Estimated by a model fitted to DFT

We ran ML-predicted r²SCAN+rVV10 on Pm-3m HfRu(100) on R-3m AgScO2(01-12) (remark: this method failed a lab check: work of separation) and found that its work of separation is 3.48 J/m².